Throughout this document, values are a machine-learned model's estimates of what the named functional would produce, not calculations or measurements. Some random noise has been added.

The ML-predicted r2SCAN value of the interface segregation energy (referenced to the dopant inside the semiconductor, negative if the best interface site attracts it) for an interface between EuSi2 (ThSi2 type) and SiGe(001) containing the Sn_Si substitutional defect (remark: an idealized interface) is -0.4 eV.
The ML-predicted r2SCAN functional places the best-site segregation energy for an extra W atom between lattice sites at the interface between CaGe and Si(001) (remark: an idealized interface) at about -0.8 eV.
At the ML-predicted r2SCAN level, the dopant segregation energy for amorphous SiO1.22N0.52 on Si(001) with one Ta atom in an interstitial position at the interface (remark: an idealized interface; a learned potential made the glass) is about -0.1 eV.
In ML-predicted r2SCAN, the segregation energy (best interface site versus semiconductor bulk, negative values favour pile-up) associated with Sc at an interstitial site at the buried interface of ZrVSi (relaxed from COD 9008332)-covered SiGe(001) (remark: an idealized interface) is -1.2 eV.
Using ML-predicted r2SCAN, we find that the interfacial dopant segregation energy for interstitial Zr at the V3Ge/Si(110) interface (remark: an idealized interface) is about -2.51 eV.
For the interfacial dopant segregation energy of an interstitial Ta atom at the buried interface of Ga-covered Si(111) (remark: an idealized interface), ML-predicted r2SCAN yields about -2.7 eV.
Entry for one Se atom in place of a host Si atom at the interface that SiGe(001) forms with Mo (bcc) (remark: an idealized interface): ML-predicted r2SCAN minimum segregation energy (interface minus semiconductor interior, at the most favourable site) = -1.90 eV.
In the case of S on a host lattice site at the interface that Si(111) forms with Zn (remark: an idealized interface), the segregation energy from ML-predicted r2SCAN is -2.44 eV.
For an extra W atom between lattice sites where Tm meets SiGe(001) (remark: an idealized interface), the ML-predicted r2SCAN bulk-to-interface segregation energy is -2.0 eV.
Applied to the Pd interstitial at the interface of CaBi2 on Si(001) (remark: an idealized interface), ML-predicted r2SCAN gives the segregation energy per atom (most stable interface position minus a position inside the semiconductor) as -1.28 eV.
The ML-predicted r2SCAN result for the interface segregation energy (referenced to the dopant inside the semiconductor, negative if the best interface site attracts it) of one O atom in an interstitial position at the YRh5 (relaxed from COD 1523668)/Si(110) interface (remark: an idealized interface) is -0.3 eV.
Entry for an extra O atom between lattice sites at the interface of Hf5Si3 on Ge(110) (remark: an idealized interface): ML-predicted r2SCAN segregation energy (final minus initial energy as the dopant leaves the semiconductor interior for the best interface site) = -1.7 eV.
Based on ML-predicted r2SCAN, the bulk-to-interface transfer energy (dopant energy at the best interface site minus that in the semiconductor) for Cr at an interstitial site at an interface site in the CoSi2/Ge(001) stack (remark: an idealized interface) is estimated at -3.8 eV.
Note that the ML-predicted r2SCAN segregation energy (minimum dopant energy over interface sites minus its energy within the semiconductor) for C at a site normally held by Si at the interface of W (bcc) on Si(001) (remark: an idealized interface) is about -0.54 eV.
The ML-predicted r2SCAN result for the segregation energy per atom (most stable interface position minus a position inside the semiconductor) of the SrGe/Si(110) interface with the Sc interstitial (remark: an idealized interface) is -1.48 eV.
Turning to the NiGe/Si(111) interface with a substitutional N atom (remark: an idealized interface), the ML-predicted r2SCAN best-site segregation energy (interface minus semiconductor interior) amounts to about -1.78 eV.
